Within ML-r2SCAN, LaNi2B2C (lanthanum nickel borocarbide) in #139 is found to have an unscreened intraband plasma energy of 4.6 eV. Sr2AgTa3Ge4 in P-4m2 was studied in ML-r2SCAN, where its unscreened intraband plasma energy equals 2.7 eV. Within ML-r2SCAN, YIr in #221 is found to have an unscreened intraband plasma energy of 4.3 eV. Sc2Zn3Si3 in #47 was studied in ML-r2SCAN, where its unscreened intraband plasma energy equals 5.8 eV. TaMo2As4 in #71 was studied in ML-r2SCAN, where its unscreened intraband plasma energy equals 3.0 eV. Ta8Tc in #139 was studied in ML-r²SCAN+rVV10, where its unscreened intraband plasma energy equals 6.4 eV. Ba3SrZn3Ni9Pt in #12 was studied in ML-r2SCAN, where its unscreened intraband plasma energy equals 2.4 eV. Within ML-r2SCAN, Y2MgPd3Ga4 in R-3m is found to have an unscreened intraband plasma energy of 5.1 eV. Within ML-r2SCAN, Sc3Pd2Zn in #123 is found to have an unscreened intraband plasma energy of 5.0 eV. Within ML-r2SCAN, BaAu2Si in Cmcm is found to have an unscreened intraband plasma energy of 3.4 eV. MnIr3Ga2 in #123 was studied in ML-r2SCAN, where its unscreened intraband plasma energy equals 4.3 eV. Ba2BiGa4Mn3 in #189 was studied in ML-r2SCAN, where its unscreened intraband plasma energy equals 2.4 eV. Within ML-r2SCAN, YZr2S4 in #227 is found to have an unscreened intraband plasma energy of 3.2 eV. Within ML-r2SCAN, Ti4In3Sb5 in #9 is found to have an unscreened intraband plasma energy of 2.0 eV. La6Y5SiPd8 in #2 was studied in ML-r2SCAN, where its unscreened intraband plasma energy equals 2.1 eV. Within ML-r2SCAN, CaLaSc2 in P4mm is found to have an unscreened intraband plasma energy of 2.1 eV.